Surrogate-model predictions

- Pnma Cr3C2(001) on Fd-3m LaRu2(100): ML-estimated r2SCAN+rVV10 work of separation 4.05 J/m²
- tetragonal NbAs(001)/B2 ErMg(110) stack: ML-estimated r2SCAN+rVV10 work of separation 3.27 J/m²
- pyrochlore Ca₂Ta₂O₇(110)/trigonal SrSb₂O₆(101̄1) stack: ML-estimated r2SCAN+rVV10 work of separation 0.91 J/m²
- TiSi₂(010) (Fddd)/face-centered cubic Ni(111) stack: ML-estimated r2SCAN+rVV10 work of separation 3.93 J/m²